Ba solute in Ir at 550 K | ML-DFT-r2SCAN | free energy of segregation to grain boundaries -2.68 eV
junction between LaScO3 and BaSnO3, strained to PrScO3 (001) | an ML model of a dielectric-dependent hybrid+SOC (remark: this method failed a lab check) | hole barrier from the first layer into the second 0.60 eV
film of monoclinic Ta2Te3 (20-1) on cubic GeTe (110) | ML-r2SCAN+rVV10 with HSE06 band edges (remark: this method failed a lab check) | electron barrier 0.43 eV
YCu11Zn (space group C2/m) | ML-DFT-r2SCAN | formation energy -0.10 eV/atom
FrBaAsS4 (space group P21/m) | ML-r2SCAN+rVV10 | predicted band gap 2.34 eV
junction between InxGa1−xAs (x = 0.5) and AlAs, strained to InAs0.5P0.5 (001) | ML-HSE06+SOC (remark: this method failed a lab check) | electron barrier from the first layer into the second 0.66 eV
largely disordered La on amorphous ZrO2 | ML-DFT-r2SCAN (remark: a learned potential made the glass) | unrelaxed work of separation 4.24 J/m²
Ba2P12Ru3Pt9 (space group P-3) | ML-DFT-HSE06 | predicted band gap 0.00 eV
Y2Ru2Ga (space group C2/c) | ML-DFT-r2SCAN | plasma frequency 2.44 eV
Pd21Ge2Al6 (space group Fm-3m), (Ge_Pd + Pd_Ge) defect complex, charge: 0 | ML-DFT-r2SCAN | energy to exchange two nearby atoms 0.89 eV
NiS(10-11) (space group P63/mmc) | ML-DFT-r2SCAN | surface energy 0.80 J/m2
Ga2GeS (space group Pna21) | ML-r2SCAN+rVV10 | mean linear thermal expansion at 300 K 8.4 ppm/K
CH3NH3TlGe2Br6 (space group R3) | ML-DFT-HSE06 | predicted band gap 2.57 eV
TiB2 (space group C2/m) | ML-DFT-HSE06 | predicted band gap 0.00 eV
RaSnPO (space group P63mc) | ML-r2SCAN+rVV10 | plasma frequency 3.19 eV
melt-quenched amorphous Ga0.14As0.49Te0.37 | an ML model of a learned potential | density 5.12 g/cm³